ML-r²SCAN gives Fr8Sb3PH4 [I4mm, tetragonal] a hole mass of 1.75 m_e.
an ML model of a dielectric-dependent hybrid with spin–orbit coupling gives PbTiO3/SrxPb1−xHfO3 (x = 0.5) on LaScO3(001) (remark: this method failed a lab check) an electron barrier from the first layer into the second of 1.62 eV.
ML-r²SCAN gives amorphous silicon aluminum tantalum oxynitride (Al/(Si+Al+Ta) = 0.18, Ta/(Si+Al+Ta) = 0.09, N/(N+O) = 0.38) (remark: a learned potential made the glass) a formation energy of -2.14 eV/atom.
ML-r²SCAN gives the (012) face of Zn4PdNi3 [P21/m, monoclinic] an adsorption energy of H by r2SCAN of -0.62 eV.
ML-r2SCAN+rVV10 predicts that Cd(0001)/rock salt-type VN(110) (remark: this method failed a lab check) has a work of separation of 1.64 J/m².
ML-r2SCAN+rVV10 gives a-Si0.8Al0.14B0.06O1.9 (remark: a learned potential made the glass) a Young's modulus of 68 GPa.
ML-r2SCAN, quasi-harmonic to first order gives Ca16VZn2Sn5 [P-1] a mean linear thermal expansion at 300 K by r2SCAN of 16.5 10⁻⁶/K.
ML-r²SCAN predicts that a neutral lanthanum vacancy in Al3Zn2La3 [Cmcm, orthorhombic] (La-rich conditions) has a defect formation energy of 2.75 eV.
ML-r²SCAN gives Zn9Rh2Ca [I41/amd, tetragonal] a bulk modulus of 101 GPa.
ML-r2SCAN+rVV10 with HSE06 band edges predicts that Pnma SrZnO2(001) on P21/m In6S7(101) has a valence offset (film less substrate) of -2.14 eV.
ML-r2SCAN+rVV10 gives thorium oxide selenide [P4/nmm, tetragonal] a bulk modulus of 128 GPa.
ML-r2SCAN+rVV10 with HSE06 band edges predicts that 4H SiC(0001)A on Pm-3m SrTiO3(110) has a valence offset (film less substrate) of 1.82 eV.
an ML model of the study of adsorption in HSE06+D4 (starting from r2SCAN's structures) predicts that the (110) face of Al7PdLa2 [I41md, tetragonal] has an adsorption energy of C by HSE06+D4 of 2.34 eV.
ML-r2SCAN, quasi-harmonic to first order gives MnCe2O2S2 [C2/m, monoclinic] a mean linear thermal expansion at 300 K by r2SCAN of 11.7 10⁻⁶/K.
ML-r2SCAN+rVV10 gives a-Al0.46Hf0.4Si0.14O1.77 (remark: a learned potential made the glass) a density of 5.93 g/cm³.
ML-r2SCAN+rVV10 with HSE06 band edges predicts that an indium vacancy in In2Ca3As4 [Pnnm, orthorhombic] (optimal growth conditions for forming the defect) (remark: further charges may be stable) has a formation energy with Fermi level in mid gap of 1.73 eV.